These calculated values have been blurred a little, so none is exact.

The approximate DFT (r2SCAN) segregation energy (from the interior of Si) for an interfacial Pb_Ge or Pb_Si defect in the Ge/Si(110) heterostructure (1.59×10¹⁴/cm²) is about -0.03 eV.
What does approximate DFT (r2SCAN) give for the transition level above valence band (+3/+2) of the Cl(C)–Si(C) pair in 4H-silicon carbide (P63mc, #186)? about 1.32 eV.
In the approximate hybrid DFT (HSE06) description of the Ga(Zn)–N(O) pair in monoclinic IGZO (P2/m, #10, alloy with ordered site occupancy), the metastable transition level above valence band (+3/+2) is about 0.42 eV.
For the Bi(Si)–Vac(Si) pair in c-silicon (remark: at or just beyond a band edge in HSE06), the transition level above valence band (+2/+1) expected from approximate DFT (r2SCAN) is about -0.07 eV.
Question: For the AlAs0.625Sb0.375/GaAs0.5Sb0.5 heterojunction, pseudomorphic on InP(001), what is the hole barrier from the first layer into the second in approximate HSE06 with spin–orbit coupling? Answer: about -0.44 eV.
Within the approximate DFT (r2SCAN) approximation, the migration barrier (in all three dimensions) for migration of the Sn interstitial in rhombohedral lithium tantalate (R3c, #161, 2+ charge state) takes the value about 3.91 eV.
Result for Zr on Sc's site next to interstitial H in cubic Sc2O3 (Ia-3), approximate DFT (r2SCAN) level, binding energy (positive if they attract) (Zr_Sc(+1) + H_i(+1) → Zr_Sc–H_i(+2)): about -0.17 eV.
The approximate DFT (r2SCAN) unrelaxed work of separation for Nb3Be/a-Al2O3 (remark: a learned potential made the glass) is about 2.94 J/m².
